Values estimated by a neural network for possibly hypothetical materials (not simulated directly)

When the Re3Sr–a-ZrO2 interface is calculated with ML-DFT (r2SCAN) (remark: a learned potential made the glass; this method failed a lab check), the effective work function is 3.52 eV.
We ran ML-DFT (r2SCAN) on melt-quenched amorphous Si0.5Al0.28Sr0.22O1.193N0.298 (remark: a learned potential made the glass) and found that its static dielectric constant is 8.1.
We ran ML-r2SCAN+rVV10 on SnPbY4S8 in R3m (calculated at 300 K) and found that its isotopically pure lattice thermal conductivity is 1.61 W/(m K).
When a Be2C(111)/SrBiO3(011) stack is calculated with ML-r2SCAN+rVV10 with HSE06 band edges, the valence offset (film less substrate) is 0.66 eV.
We ran ML-DFT (r2SCAN) on a CaHf2Re6(213) slab in I41/amd and found that its surface energy is 2.66 J/m2.
When LaV2Ga in Imma is calculated with ML-r2SCAN, quasi-harmonic to first order, the mean linear thermal expansion at 300 K by r2SCAN is 11.4 10⁻⁶/K.
We ran ML-r2SCAN+rVV10 on PrScO3(001) on top of TlCl(100) (remark: this method failed a lab check) and found that its work of separation is 0.48 J/m².
We ran ML-r2SCAN+rVV10 with HSE06 band edges on TiAl(101) on a Sn-terminated CaSnO3(010) (orthorhombic perovskite structure) substrate and found that its electron barrier is 0.55 eV.
We ran ML-r2SCAN+rVV10 on Ga4SiSb2Se in I-42m and found that its mean lattice thermal conductivity with one isotope of each element at 300 K by the Boltzmann equation in r2SCAN is 10.3 W/(m K).
We ran ML-r2SCAN+rVV10 with HSE06 band edges on a NaMgAs(101)/BeTe(110) stack and found that its valence offset (film less substrate) is 1.06 eV.
When the arsenic–silicon anti-site defect pair in Ca3Si2As4 in P21/c (charge: 0) is calculated with ML-r2SCAN+rVV10, the energy to exchange two nearby atoms is 2.18 eV.
When amorphous La51Si49 oxynitride with 5% N is calculated with ML-DFT (r2SCAN) (remark: a learned potential made the glass), the formation energy is -3.28 eV/atom.
We ran ML-DFT (r2SCAN) on melt-quenched amorphous (Nb2O5)0.527(Sc2O3)0.259(HfO2)0.214 (remark: a learned potential made the glass) and found that its static dielectric constant is 22.2.
When Se-site N (NSe) in GaLaSe3 in C2/m (growth conditions giving the lowest defect formation energy) is calculated with ML-r2SCAN with HSE06 band edges (remark: further charges may be stable), the formation energy with Fermi level in mid gap is 2.16 eV.
We ran ML-r2SCAN+rVV10 with HSE06 band edges on monolayer Bi2Se3 on MoSi2(110) (remark: this method failed a lab check) and found that its electron barrier is -0.78 eV.
When melt-quenched amorphous (TiO2)0.634(Al2O3)0.22(ZrO2)0.146 is calculated with ML-DFT (r2SCAN) (remark: a learned potential made the glass), the static dielectric constant is 20.2.